Estimated by a model fitted to DFT

| formula | functional | remark | result |
|---|---|---|---|
| Sr2Ge(010) with a Nb2AlC(0001) overlayer | ML-predicted r2SCAN+rVV10 | this method failed a lab check: work of separation | work of separation (WoS) 2.2 J/m2 |
| Ac(110) with an In(110) overlayer | ML-predicted r2SCAN+rVV10 | - | work of separation (WoS) 2 J/m2 |
| Ru(10-10) with a TaRu(110) overlayer | ML-predicted r2SCAN+rVV10 | - | work of separation (WoS) 5.8 J/m2 |
| MoB2(10-14) with a TaC(100) overlayer | ML-predicted r2SCAN+rVV10 | - | work of separation (WoS) 2.5 J/m2 |
| P213 RhSi(100) on Fm-3m CdO(100) | ML-predicted r2SCAN+rVV10 | this method failed a lab check: work of separation | work of separation (WoS) 2.1 J/m2 |
| Pbcn V2C(010) on P6322 BaAl2O4(0001) | ML-predicted r2SCAN+rVV10 | this method failed a lab check: work of separation | work of separation (WoS) 2.5 J/m2 |
| DyH2(110) with a Cr(111) overlayer | ML-predicted r2SCAN+rVV10 | - | work of separation (WoS) 2.2 J/m2 |
| orthorhombic perovskite BaTiO3(100) with a BaNb4O6(100) overlayer | ML-predicted r2SCAN+rVV10 | this method failed a lab check: work of separation | work of separation (WoS) 3.7 J/m2 |
| Na4OI2(001) with an YZn(110) overlayer | ML-predicted r2SCAN+rVV10 | this method failed a lab check: work of separation | work of separation (WoS) 0.3 J/m2 |
| Ir(001) on B-ended AlB2(0001) (aluminium diboride structure) | ML-predicted r2SCAN+rVV10 | this method has passed no lab check, and failed one on pairs that react | interfacial cleavage energy 4.6 J/m2 |
| I41/amd Mo2N(001) on P42/mmc PtS(001) | ML-predicted r2SCAN+rVV10 | this method failed a lab check: work of separation | work of separation (WoS) 2.1 J/m2 |
| BaZrN2(001) with an As2Se3(010) overlayer | ML-predicted r2SCAN+rVV10 | - | work of separation (WoS) 0.6 J/m2 |
| Li(100) with a Pd(100) overlayer | ML-predicted r2SCAN+rVV10 | - | work of separation (WoS) 3.3 J/m2 |
| LiTl(110) with a V3S(101) overlayer | ML-predicted r2SCAN+rVV10 | - | work of separation (WoS) 1.9 J/m2 |
| ZnRh2O4(110) with a NbP(101) overlayer | ML-predicted r2SCAN+rVV10 | this method failed a lab check: work of separation | work of separation (WoS) 3.9 J/m2 |
| HfS2(0001) with a ScAuSn(110) overlayer | ML-predicted r2SCAN+rVV10 | - | work of separation (WoS) 0.7 J/m2 |
| BaSe3(100) with a Nb5Ge3(211) overlayer | ML-predicted r2SCAN+rVV10 | this method failed a lab check: work of separation | work of separation (WoS) 2.4 J/m2 |
| Pm-3m HoTl(110) on Pm-3m NbIr3(100) | ML-predicted r2SCAN+rVV10 | - | work of separation (WoS) 4.2 J/m2 |
| Ba2ZnN2(101) with a TmAu(100) overlayer | ML-predicted r2SCAN+rVV10 | this method failed a lab check: work of separation | work of separation (WoS) 1.3 J/m2 |
| MgMoN2(0001) with an YPd3(111) overlayer | ML-predicted r2SCAN+rVV10 | this method failed a lab check: work of separation | work of separation (WoS) 3.2 J/m2 |
| Pb(111) on Cu2O(111) (cuprite structure) | ML-predicted r2SCAN+rVV10 | this method failed a lab check: a work of adhesion's change between two substrates | interfacial cleavage energy 1.2 J/m2 |
| Sm2O2Se(01-11) with a tetragonal YSi2(001) overlayer | ML-predicted r2SCAN+rVV10 | this method failed a lab check: work of separation | work of separation (WoS) 0.9 J/m2 |
| B-terminated MgB2(0001) (aluminium diboride type)/K(110) interface | ML-predicted r2SCAN+rVV10 | this method has passed no lab check, and failed one on pairs that react | interfacial cleavage energy 1.7 J/m2 |
| Cmcm Pd3Te2(021) on Cmcm CrB(021) | ML-predicted r2SCAN+rVV10 | - | work of separation (WoS) 3.1 J/m2 |